Surrogate-model predictions for real and hypothetical materials.

With ML-r2SCAN+D3, we obtain for amorphous GaGeSiSe (atomic ratio Ga:Ge:Si:Se = 10:13:16:61) (remark: a learned potential made the glass) an energy of formation per atom of -0.4 eV per atom.
Calculations on the SrTiₓGe₁₋ₓO₃ (x = 0.75)/AgSbO₃ heterojunction grown on PbTiO₃(001) with an ML model of a dielectric-dependent hybrid + spin-orbit coupling (remark: this method failed a lab check) yield a valence band discontinuity ΔEv (positive if higher in the first layer) of -0.4 eV.
Calculations on the PbHfₓTi₁₋ₓO₃ (x = 0.5)/LaₓSc₁₋ₓLuO₃ (x = 0.5) heterojunction grown on PbSn₀.₅Ti₀.₅O₃(001) with an ML model of a dielectric-dependent hybrid + spin-orbit coupling (remark: this method failed a lab check) yield a conduction band discontinuity ΔEc (positive if higher in the second layer) of 2.7 eV.
With ML-DFT (r2SCAN), we obtain for Zr4InPd (C2/m) a formation energy per atom of -0.4 eV per atom.
With ML-DFT (r2SCAN), we obtain for the (0001) surface of Nb2Re3B9 (R-3m) an electron work function of 5.1 eV.
Calculations on Si-site Al (AlSi) in SiP₂O₇ (#176) (at the allowed chemical potentials that minimize its formation energy) with ML-r2SCAN with HSE06 band edges (remark: further charges may be stable) yield a defect formation energy E^f for a mid-gap Fermi level of -0.7 eV.
With ML-r2SCAN+rVV10, we obtain for amorphous Hf–Zr–Si–O (21 at.% Hf, 9 at.% Zr, 3.3 at.% Si and 66.7 at.% O) (remark: a learned potential made the glass) a material density of 7.7 g cm⁻³.
Calculations on IrMoSe₄ (#8) with ML-hybrid DFT (HSE06) yield an estimated band gap of 1.0 eV.